Machine-learning estimates, not calculations

When hexagonal Pt2Si3(0001) on top of cubic MgAu(111) is calculated with surrogate r²SCAN+rVV10, the work of separation is 2.1 J m-2.
When tetragonal hafnium dihydride (101) on top of orthorhombic Hf3AlN(021) is calculated with surrogate r²SCAN+rVV10, the work of separation is 3.2 J m-2.
When monoclinic CuAl(10-1) on top of hexagonal magnesium(10-10) is calculated with surrogate r²SCAN+rVV10, the work of separation is 1.9 J m-2.
When cubic niobium-tin(111) on top of trigonal magnesium bromide (0001) is calculated with surrogate r²SCAN+rVV10 (remark: this method failed a lab check: work of separation), the work of separation is 0.4 J m-2.
We ran surrogate r²SCAN+rVV10 on α-Ti3AlC2(0001) on top of antifluorite dirhodium phosphide (111) and found that its work of separation is 4.4 J m-2.
We ran surrogate r²SCAN+rVV10 on bct indium(101) on top of rhombohedral magnesium cyanamide (11-20) (remark: this method failed a lab check: work of separation) and found that its work of separation is 0.4 J m-2.
We ran surrogate r²SCAN+rVV10 on orthorhombic perovskite SrNbO3(010) on top of cubic platinum diphosphide (100) (remark: this method failed a lab check: work of separation) and found that its work of separation is 2.3 J m-2.
When P-6m2 WC(11-20) on R-3 Y6WO12(10-11) is calculated with surrogate r²SCAN+rVV10 (remark: this method failed a lab check: work of separation), the work of separation is 2.7 J m-2.
When FeB-type zirconium monogermanide (010) on top of cubic lanthanum dihydride (111) is calculated with surrogate r²SCAN+rVV10, the work of separation is 2 J m-2.
When cubic gallium phosphide (111)B on top of rhombohedral NaTmS2(0001) is calculated with surrogate r²SCAN+rVV10, the work of separation is 0.9 J m-2.
We ran surrogate r²SCAN+rVV10 on tetragonal V3B2(201) on top of cubic aluminum arsenide (110) (remark: this method failed a lab check: work of separation) and found that its work of separation is 2.5 J m-2.
When Fdd2 Y3Ge5(001) on I4/mmm TiAl3(001) is calculated with surrogate r²SCAN+rVV10, the work of separation is 2.6 J m-2.
When Fm-3m YB12(100) on Im-3m V(110) is calculated with surrogate r²SCAN+rVV10, the work of separation is 5 J m-2.
When cubic antiperovskite Ca3PN(110) on top of cubic lead telluride (110) is calculated with surrogate r²SCAN+rVV10, the work of separation is 0.9 J m-2.
We ran surrogate r²SCAN+rVV10 on orthorhombic magnesium germanium nitride (100) on top of cubic calcium oxide (100) and found that its work of separation is 1.2 J m-2.
When trigonal CaMg2As2(0001) on top of rhombohedral RbLaS2(0001) is calculated with surrogate r²SCAN+rVV10, the work of separation is 0.3 J m-2.